Learned estimates of DFT results (not calculations).

[ML-HSE06+SOC] In0.5Ga0.5As0.9375Sb0.0625/CdSe, pseudomorphic on GaSb(001) (remark: this method failed a lab check): electron barrier from the first layer into the second = 0.22 eV
[ML-HSE06+SOC] Al0.5625Ga0.4375N/In0.0625Al0.9375N, pseudomorphic on Al0.625Ga0.375N(0001) (remark: this method failed a lab check): electron barrier from the first layer into the second = 0.29 eV
[ML-HSE06+SOC] In0.125Al0.125Ga0.75As/Zn0.75Cd0.25S0.625Se0.375, pseudomorphic on Zn0.6875Cd0.3125Se(001) (remark: this method failed a lab check): electron barrier from the first layer into the second = 0.09 eV
[ML-HSE06+SOC] In0.5Al0.5P/Al0.1875Ga0.8125As on InP(110) (remark: this method failed a lab check): electron barrier from the first layer into the second = -0.42 eV
[ML-HSE06+SOC] In0.1875Ga0.8125As/In0.9375Al0.0625P, pseudomorphic on InP(001) (remark: this method failed a lab check): electron barrier from the first layer into the second = 0.31 eV
[ML-HSE06+SOC] In0.5Ga0.5As0.3125P0.6875/Al0.9375Ga0.0625P, pseudomorphic on GaP(001) (remark: this method failed a lab check): electron barrier from the first layer into the second = -0.30 eV
[ML-HSE06+SOC] In0.1875Ga0.8125As/In0.25Ga0.75As, pseudomorphic on AlAs0.6875P0.3125(001) (remark: this method failed a lab check): electron barrier from the first layer into the second = -0.05 eV
[ML-HSE06+SOC] Zn0.375Cd0.625Se/Al0.5625Ga0.4375P0.375Sb0.625, pseudomorphic on In0.25Ga0.75As(001) (remark: this method failed a lab check): electron barrier from the first layer into the second = 0.78 eV
[ML-HSE06+SOC] Hg0.3125Zn0.6875Se/In0.1875Al0.3125Ga0.5As, pseudomorphic on MgS0.8125Se0.1875(110) (remark: this method failed a lab check): electron barrier from the first layer into the second = 0.64 eV
[ML-HSE06+SOC] Hg0.125Zn0.875Se0.9375Te0.0625/In0.3125Al0.6875P, pseudomorphic on Ge(110) (remark: this method failed a lab check): electron barrier from the first layer into the second = 0.29 eV
[ML-HSE06+SOC] InAs/In0.1875Al0.8125As on In0.75Al0.25As(110) (remark: this method failed a lab check): electron barrier from the first layer into the second = 0.83 eV
[ML-HSE06+SOC] In0.5625Al0.4375P/In0.5625Al0.4375As, pseudomorphic on GaSb(001) (remark: this method failed a lab check): electron barrier from the first layer into the second = -0.27 eV